{"formula": "SbAsO3", "sg": "P21/c", "case": "tellurium dopant on an antimony site (Te_Sb), under the most favorable growth conditions for the defect", "xc": "ML-r2SCAN+rVV10 with HSE06 band edges", "remark": "further charges may be stable", "formation energy for EF in the middle of the band gap [eV]": 1.29}